Estimates, from a fitted model

For each compound: ML-estimated Debye temperature [kelvin]; ML-estimated linear thermal expansion coefficient [10⁻⁶/K]; ML-estimated thermal conductivity [W m⁻¹ K⁻¹]; ML-estimated modulus of elasticity [GPa]
Co2Sn4O is 284 14.0 11.3 134
Mn2FeAl2.7Pd0.3 [P4/mmm] is 486 14.8 9.3 184
SnRu is 301 9.7 15.1 177
SiNiPt2 is 310 11.5 4.98 217
LaTbPt is 167 12.1 4.78 57
As0.95P0.05 is 245 19.2 3.98 59
Cu0.02Ni0.98 is 467 13.1 162 214
Pd0.975Al1.05Sb0.78Te0.195 is 243 11.3 12.2 87
Ti2MnPd5Pt6 is 290 10.8 31.0 233
LaCo4Bi12 [Im-3] is 176 15.4 2.57 77
YSi6Ni6 is 546 10.9 22.9 248
YbNdRh is 156 14.0 7.6 47.3
Mo4Al20Se is 481 12.6 8.5 185
Al3I10Cl is 99.7 30.0 0.62 10.9
AuSi is 233 12.9 34.0 106
GeNi2Ti is 306 13.6 9.3 130
Lu2OTi4 [Fd-3m, #227] is 302 10.6 3.90 136
Rb3P4Au is 174 29.9 0.99 27.5
Cr3O4 is 675 7.2 11.8 275
V0.84Nb0.16 is 344 8.4 21.4 104
CoSmCuSe3 is 223 12.5 1.26 72
Ca2Mg3FeAg3Sb5 is 236 17.7 1.02 69
Yb2SiO5 [P2_1/c, #14] is 426 7.3 3.97 176
YRh4B3.92Si0.08 [P4_2/nmc, #137] is 506 8.1 15.7 275
Nb5FeSn2 is 335 9.4 6.9 202
HfTiNbVSb is 294 8.5 13.0 164
KLuGa4Mo2O14 is 365 7.5 1.98 95
AlP3S6 is 224 20.3 2.08 23.7
Sr2Na2BaNi2As4 is 217 20.0 2.55 58
BaLaFe3O7 is 393 8.9 3.00 126
Nb3Cd is 232 8.7 16.5 114
HoSiPt3 is 253 9.8 10.5 191